Calculated results with some random noise added

Compound & System & Functional & Remark & Trap level E$_{t}$ − E$_{v}$ (−3/−5) [eV] \\
\hline
hafnon (HfSiO$_{4}$) & P$_{Si}$–V$_{Hf}$ & approximate DFT-HSE06 & P_Si–v_Hf(-5) may not be converged; P_Si–v_Hf can rearrange into a lower defect & 6.73 \\